MgNiZn [No. 187]
functional: ML-DFT (r2SCAN)
Poisson ratio: 0.31

C18H18ScN4O6 [P-1]
functional: ML-r2SCAN+rVV10
Poisson ratio: 0.33

Ba$_3$La$_2$TiMo$_4$O$_{16}$ [No. 5]
functional: ML-r2SCAN+U
Poisson ratio: 0.28

ZnB2Se3S [P1]
functional: ML-r2SCAN+rVV10
Poisson ratio: 0.23